formula & symmetry & method & resistivity ρ at 300 K [μΩ-cm] \\
\hline
GaPdPtSc & R-3m & ML-GGA-PBEsol & 27.4 \\
Cu$_{3}$GaLa$_{12}$Pt$_{13}$Y & Cmm2 & ML-GGA-PBEsol & 58 \\
B$_{16}$Ta$_{9}$Ti$_{3}$ & I-4 & ML-r²SCAN & 15.8 \\
ScHfB4 & Immm & ML-r²SCAN & 7.4 \\
CTi$_{4}$Zn$_{3}$ & Cm & ML-GGA-PBEsol & 84 \\
MoCaNi2As2 & Pmn21 & ML-r²SCAN & 89 \\
Cr$_{5}$Si$_{3}$ & P6$_{3}$/mcm & ML-GGA-PBEsol & 131 \\
Y6Ru5Zn & Immm & ML-r²SCAN & 12.1 \\
CNb$_{2}$SeTe & P321 & ML-GGA-PBEsol & 67 \\
Co$_{2}$Mn$_{2}$Sb$_{3}$Sn & Fmm2 & ML-GGA-PBEsol & 50 \\
OsGaNi & P4/nmm & ML-GGA-PBEsol & 25.0 \\
Ti5VC5 & C2/m & ML-r²SCAN & 36.8 \\